formula; theory; remark; elastic modulus (E) [GPa]
glassy 37B₂O₃-63SiO₂ (mol%); ML-r2SCAN+rVV10; a learned potential made the glass; 37